GaSb0.5As0.5/GaSb0.625P0.375 heterojunction, (001) orientation, at the in-plane lattice constant of InP by ML-HSE06 + spin-orbit coupling (remark: this method failed a lab check) => conduction band offset (GaP0.375Sb0.625 relative to GaAs0.5Sb0.5) 0.23 eV
Ga0.8125In0.1875As/Ge heterojunction, (001) orientation, at the in-plane lattice constant of GaAs0.25P0.75 by ML-HSE06 + spin-orbit coupling (remark: this method failed a lab check) => conduction band offset (Ge relative to In0.1875Ga0.8125As) 0.06 eV
InAs/In0.125Al0.875As0.125Sb0.875 heterojunction, (110) orientation, at the in-plane lattice constant of GaSb by ML-HSE06 + spin-orbit coupling (remark: this method failed a lab check) => conduction band offset (In0.125Al0.875As0.125Sb0.875 relative to InAs) 1.42 eV
MgTe0.6875S0.3125/InAs heterojunction, (001) orientation, at the in-plane lattice constant of GaSb by ML-HSE06 + spin-orbit coupling (remark: this method failed a lab check) => conduction band offset (InAs relative to MgS0.3125Te0.6875) -1.58 eV
Mg0.25Cd0.75Te/Cd0.875Hg0.125Te heterojunction, (110) orientation, at the in-plane lattice constant of ZnTe by ML-HSE06 + spin-orbit coupling (remark: this method failed a lab check) => conduction band offset (Hg0.125Cd0.875Te relative to Cd0.75Mg0.25Te) -0.33 eV
AlN/In0.3125Ga0.6875N on In0.375Ga0.625N(0001) by ML-HSE06 + spin-orbit coupling (remark: this method failed a lab check) => conduction band offset (In0.3125Ga0.6875N relative to AlN) -1.58 eV
GaSb0.6875As0.3125/In0.3125Al0.6875As0.4375P0.5625 heterojunction, (001) orientation, at the in-plane lattice constant of Zn0.125Cd0.875Se by ML-HSE06 + spin-orbit coupling (remark: this method failed a lab check) => conduction band offset (In0.3125Al0.6875As0.4375P0.5625 relative to GaAs0.3125Sb0.6875) 0.14 eV
Zn0.5Hg0.5Se/Ga0.25Al0.75As heterojunction, (001) orientation, at the in-plane lattice constant of GaP by ML-HSE06 + spin-orbit coupling (remark: this method failed a lab check) => conduction band offset (Al0.75Ga0.25As relative to Hg0.5Zn0.5Se) 0.82 eV
In0.75Ga0.25As0.6875P0.3125/InP0.9375As0.0625 heterojunction, (001) orientation, at the in-plane lattice constant of InP by ML-HSE06 + spin-orbit coupling (remark: this method failed a lab check) => conduction band offset (InAs0.0625P0.9375 relative to In0.75Ga0.25As0.6875P0.3125) 0.25 eV
GaAs0.9375P0.0625/Al0.625Ga0.375As0.75P0.25 on GaAs(001) by ML-HSE06 + spin-orbit coupling (remark: this method failed a lab check) => conduction band offset (Al0.625Ga0.375As0.75P0.25 relative to GaAs0.9375P0.0625) 0.14 eV
Al0.125Ga0.875As0.4375Sb0.5625/InP heterojunction, (001) orientation, at the in-plane lattice constant of In0.5Al0.5As by ML-HSE06 + spin-orbit coupling (remark: this method failed a lab check) => conduction band offset (InP relative to Al0.125Ga0.875As0.4375Sb0.5625) -0.31 eV
GaSb0.5As0.5/Hg0.6875Cd0.3125S0.6875Te0.3125 heterojunction, (001) orientation, at the in-plane lattice constant of GaSb by ML-HSE06 + spin-orbit coupling (remark: this method failed a lab check) => conduction band offset (Hg0.6875Cd0.3125S0.6875Te0.3125 relative to GaAs0.5Sb0.5) -0.61 eV